| formula | space group | case | method | remark | result |
|---|---|---|---|---|---|
| junction between InGaSb (In fraction 0.1875) and In₀.₁₈₇₅Al₀.₁₂₅Ga₀.₆₈₇₅Sb, pseudomorphic on In₀.₆₈₇₅Al₀.₃₁₂₅Sb(001) | - | - | ML-HSE06 with spin–orbit coupling | this method failed a lab check | ΔEc (In₀.₁₈₇₅Al₀.₁₂₅Ga₀.₆₈₇₅Sb relative to In₀.₁₈₇₅Ga₀.₈₁₂₅Sb) 0.15 eV |
| RbGe₃N₃ | Pnma, No. 62 | (001) surface plane | ML-r²SCAN | - | VBM depth below vacuum 2.29 eV |
| BaHf₂O₅ | C2/m, No. 12 | K substituting for Ba (KBa) | ML-DD-RSH-CAM | further charges may be stable | trap level Et − Ev (0/1-) 1.85 eV |
| rhombohedral SnSb₂Te₄(0001) on a monoclinic As₂Te₃(100) substrate | - | - | ML-r2SCAN+rVV10 | this method failed a lab check | W_sep 0.28 J/m2 |
| non-crystalline In₁₆Se₃₃Te₅₁ | - | - | ML-r2SCAN with HSE06's shift | a learned potential made the glass; this method failed a lab check | estimated optical band gap (Tauc) 0.73 eV |
| Y4TeS5 | I4/m | (211) surface | ML-r²SCAN | - | DFT-r2SCAN H₂O adsorption energy -1.09 eV |
| SmLaO₃ | Pnma, No. 62 | - | ML-r²SCAN | - | static relative permittivity 36.5 |
| HfCoAl₂C | P4/mmm, No. 123 | - | ML-r²SCAN | - | ωp 3.52 eV |
| junction between β-(Al₀.₇₅Ga₀.₂₅)₂O₃ and β-AlGaO₃, pseudomorphic on β-In₀.₂₅Ga₁.₇₅O₃(010) | - | - | an ML model of a dielectric-dependent hybrid with spin–orbit coupling | this method failed a lab check | ΔEc (β-AlGaO₃ relative to β-Al₁.₅Ga₀.₅O₃) -0.37 eV |
| non-crystalline Si₀.₆₄Sr₀.₂₅B₀.₁₁OxNy (N/(N+O) = 0.55) | - | - | ML-r²SCAN | a learned potential made the glass | static dielectric constant ε0 8.9 |
| SrHfO3/KTaO3 on GdScO3(001) | - | - | an ML model of a dielectric-dependent hybrid with spin–orbit coupling | this method failed a lab check | ΔEv (SrHfO₃ relative to KTaO₃) -0.14 eV |
| TiFeRh₃ZnAl₂ | Pmm2, No. 25 | - | ML-r²SCAN | - | estimated E_gap 0.00 eV |
| IrGe/ZnO(0001) stack | - | - | ML-r2SCAN with HSE06 band edges | this method failed a lab check | n-type barrier height 0.10 eV |
| PbY on amorphous Al2O3 | - | - | ML-r²SCAN | a learned potential made the glass; this method failed a lab check | effective work function 3.45 eV |
| junction between In₀.₉₃₇₅Ga₀.₀₆₂₅P₀.₄₃₇₅Sb₀.₅₆₂₅ and In₀.₂₅Al₀.₇₅As₀.₈₇₅P₀.₁₂₅, pseudomorphic on GaSb(001) | - | - | ML-HSE06 with spin–orbit coupling | this method failed a lab check | ΔEc (In₀.₂₅Al₀.₇₅As₀.₈₇₅P₀.₁₂₅ relative to In₀.₉₃₇₅Ga₀.₀₆₂₅P₀.₄₃₇₅Sb₀.₅₆₂₅) 0.39 eV |
| Tb₂ZrAl₉ | P4/mmm, No. 123 | - | ML-r²SCAN | - | ωp 5.23 eV |
| NaNb₃O₈ (sodium triniobate) | P2₁/c, No. 14 | - | ML-r2SCAN, quasi-harmonic to first order | - | direction-averaged linear expansion coefficient αL(300 K) computed with the r2SCAN functional 7.7 ×10⁻⁶ K⁻¹ |
| Mg2B2Se3S2 | P-3m1 | - | ML-HSE06+D3 | - | E_f -0.82 eV atom⁻¹ |
| V₃B₂/GaN(10-10) stack | - | - | ML-r2SCAN with HSE06 band edges | this method failed a lab check | n-type barrier height 0.81 eV |
| V₅Si₃/c-BN(110) stack | - | - | ML-r2SCAN with HSE06 band edges | this method failed a lab check | n-type barrier height 3.00 eV |
| MgFeRh4Ga2 | P4/mmm | - | ML-r²SCAN | - | ωp 4.10 eV |
| PbGeS₂ | P2₁/c, No. 14 | - | ML-r2SCAN and r2SCAN+rVV10 | - | static relative permittivity 31.5 |
| Mg₂Sn₆Te₂Rh₉ | P2₁/c, No. 14 | - | ML-r²SCAN | - | modulus of rigidity 55 GPa |
| ordered Si₀.₄Ge₀.₆W₂ | Aem2, No. 39 | - | ML-r²SCAN | - | estimated E_gap 0.00 eV |